crystal, functional, remark, energy of formation (E_form) [eV atom⁻¹]
amorphous S62Ti20La18 oxide, ML-r²SCAN, a learned potential made the glass, -2.52
glassy Se₀.₉₁Sb₀.₀₉, ML-r²SCAN+D3, a learned potential made the glass, 0.06
non-crystalline silicon aluminum scandium oxide (Si₀.₄₁Al₀.₃₆Sc₀.₂₃O₁.₇₀₅), ML-r²SCAN, a learned potential made the glass, -3.15
glassy As₀.₆₅S₀.₁₆Se₀.₁₁Sb₀.₀₈, ML-r²SCAN+D3, a learned potential made the glass, 0.04
glassy Se₀.₆₆As₀.₂S₀.₁₄, ML-r²SCAN+D3, a learned potential made the glass, 0.04
amorphous Si45Y45Ti10 oxide, ML-r²SCAN, a learned potential made the glass, -3.35
glassy Se₀.₅₅Te₀.₂₄Ge₀.₂₁, ML-r²SCAN+D3, a learned potential made the glass, -0.07
"glassy tantalum silicon oxynitride (Si/(Ta+Si) = 0.48, N/(N+O) = 0.28)", ML-r²SCAN, a learned potential made the glass, -2.30
amorphous As21Sb19Ga17S43, ML-r²SCAN+D3, a learned potential made the glass, -0.29
amorphous Sc56Ge44 oxide, ML-r²SCAN, a learned potential made the glass, -2.88
amorphous Si61Mg39 oxynitride with 28% N, ML-r²SCAN, a learned potential made the glass, -2.35
"glassy silicon titanium aluminum oxynitride (Ti/(Si+Ti+Al) = 0.13, Al/(Si+Ti+Al) = 0.09, N/(N+O) = 0.27)", ML-r²SCAN, a learned potential made the glass, -2.36
amorphous Sb18Si9Se73, ML-r²SCAN+D3, a learned potential made the glass, -0.15
amorphous As17Ge23Te47Se13, ML-r²SCAN+D3, a learned potential made the glass, 0.05
glassy S₀.₄₃Ge₀.₃₂Si₀.₁₅Te₀.₁, ML-r²SCAN+D3, a learned potential made the glass, -0.27
glassy Te₀.₅₄Ge₀.₃₁Se₀.₁₅, ML-r²SCAN+D3, a learned potential made the glass, 0.01
glassy Te₀.₇As₀.₁₇Ge₀.₁₃, ML-r²SCAN+D3, a learned potential made the glass, 0.10
amorphous Si47Ta43Al10 oxynitride with 28% N, ML-r²SCAN, a learned potential made the glass, -2.32
glassy Al₀.₅La₀.₄₃Si₀.₀₇O₁.₅₄, ML-r²SCAN, a learned potential made the glass, -3.38
melt-quenched amorphous Ga₀.₈₅Sb₀.₁₅, ML-r²SCAN+D3, a learned potential made the glass, -0.40
glassy S₀.₂₉Se₀.₂₉Ga₀.₂₆Te₀.₁₆, ML-r²SCAN+D3, a learned potential made the glass, -0.39
glassy Se₀.₅As₀.₄₄Ge₀.₀₆, ML-r²SCAN+D3, a learned potential made the glass, -0.02
glassy Si₀.₆₂Sr₀.₃₈O₁.₆₂, ML-r²SCAN, a learned potential made the glass, -3.09
amorphous Ti80Sc20 oxide, ML-r²SCAN, a learned potential made the glass, -2.83
amorphous Si49Se51, ML-r²SCAN+D3, a learned potential made the glass, -0.29
amorphous Si89Ta11 oxynitride with 18% N, ML-r²SCAN, a learned potential made the glass, -2.49
amorphous Ta44N43Si9Ti4 oxide, ML-r²SCAN, a learned potential made the glass, -2.43
glassy Ti₀.₈₁Y₀.₁Si₀.₀₅Sc₀.₀₄O₁.₉₃, ML-r²SCAN, a learned potential made the glass, -2.87
glassy Te₀.₃₂Ge₀.₂₆S₀.₂₄Sb₀.₁₂As₀.₀₆, ML-r²SCAN+D3, a learned potential made the glass, -0.06
"glassy magnesium silicon titanium oxynitride (Si/(Mg+Si+Ti) = 0.35, Ti/(Mg+Si+Ti) = 0.07, N/(N+O) = 0.36)", ML-r²SCAN, a learned potential made the glass, -2.24
"glassy tantalum lanthanum yttrium oxynitride (La/(Ta+La+Y) = 0.27, Y/(Ta+La+Y) = 0.12, N/(N+O) = 0.15)", ML-r²SCAN, a learned potential made the glass, -2.89
glassy Mg₀.₄₆Si₀.₃₁Y₀.₂₃O₁.₄₂, ML-r²SCAN, a learned potential made the glass, -3.15